# Output of a DFT surrogate for known or invented materials (not calculations)

Q: What does ML-r²SCAN give for Cu3SRu4 in I4mm?
A: The resistivity at 300 K is 30.2 μΩ cm.

Task: estimate the ML-HSE result for Li2RbF3 in Pmmn, no. 59.
Answer: predicted band gap 9.00 eV